* K4SiS4(110) surface [P42/nmc, #137]: ML-DFT-r2SCAN ionization energy 3.69 eV
* AsPTe glass (atomic ratio As:P:Te = 30:35:35): ML-r2SCAN with HSE06's shift (remark: a learned potential made the glass; this method failed a lab check) predicted optical band gap Eg from the Tauc plot 0.61 eV
* YSc4 [I4/mmm, #139]: ML-DFT-r2SCAN K0 49.5 GPa
* HgAu7 [Pbam, #55], Au diffusion via vacancies, path: the easiest: ML-r2SCAN on a learned potential's paths migration barrier 0.42 eV
* LiZn3InS5 [I-4, #82], In diffusion via vacancies, ion charge: 2, path: the easiest: ML-r2SCAN on a learned potential's paths migration barrier 1.42 eV
* Sc6Ta3VFe3S19 [P1]: ML-DFT-HSE06 predicted bandgap 0.99 eV
* Fr3KLi2(PO4)2 [P-4]: ML-DFT-r2SCAN predicted bandgap 4.95 eV
* bilayer of In2Si2S5(SH)4: ML-r2SCAN+rVV10 (remark: this method failed a lab check) interfacial work of separation 0.268 J m⁻²
* K4Sn4(C2O4)3F6 [P-1]: ML-DFT-r2SCAN electron effective mass m* 5.2 m0
* GeAsS [Pnna, #52], V_Ge defect: ML-DFT-HSE06 (remark: further charges may be stable) (0/-) level relative to the valence band maximum 1.20 eV
* AsSbSe glass (atomic ratio As:Sb:Se = 12:24:64): ML-r2SCAN with HSE06's shift (remark: a learned potential made the glass; this method failed a lab check) predicted optical band gap Eg from the Tauc plot 1.35 eV
* Mg3Co3Ni2PdO12 [P312, #149]: ML-r2SCAN+U (remark: without LO-TO splitting) highest optical phonon frequency at Γ 652 cm-1
* a-HfO2 with a Pt3Pb overlayer: ML-DFT-r2SCAN (remark: a learned potential made the glass; this method failed a lab check) effective workfunction Φ_eff 4.66 eV
* Ga0.5In0.5As/In0.4375Al0.5625As0.75P0.25 interface, (001) orientation, at the in-plane lattice constant of InP: ML-HSE06 with spin–orbit coupling (remark: this method failed a lab check) VBO (In0.5Ga0.5As relative to In0.4375Al0.5625As0.75P0.25) 0.34 eV
* CsKZnPH [Cmc21, #36]: ML-r2SCAN+rVV10 K0 21.5 GPa
* YTe on ZnS(001): ML-DFT-r2SCAN γ_int -1.02 J m⁻²
* CaHf2O5(111) surface [Pbam, #55], from the bulk band edges: ML-DFT-r2SCAN ionization energy 6.54 eV
* BaAuIn [P-6m2, #187]: ML-DFT-r2SCAN bare plasma frequency ωpl 4.29 eV
* lanthanum(111)/tin dioxide (110) stack: ML-r2SCAN+rVV10 with HSE06 band edges ΦBn -0.58 eV
* Ba8PdAu2 [C2/m, #12]: ML-DFT-r2SCAN formation energy from the elements -0.40 eV/atom
* zinc(0001)/gallium nitride (11−20) stack: ML-r2SCAN+rVV10 with HSE06 band edges ΦBn 1.09 eV
* gallium antimonide/a-Ca2Nb2O7 interface: ML-r2SCAN with hybrid band edges (remark: a learned potential made the glass; this method failed a lab check) CBO (Ca2Nb2O7 relative to GaSb) 1.56 eV
* Hf3W2Tc4Zn [P4/mmm, #123]: ML-DFT-r2SCAN predicted bandgap 0.00 eV
* Sr2MnTi3Ge4 [P2/m], Mn and Ti on each other's sites, charge: 0: ML-DFT-r2SCAN defect formation energy E_form of a closely spaced antisite pair 0.54 eV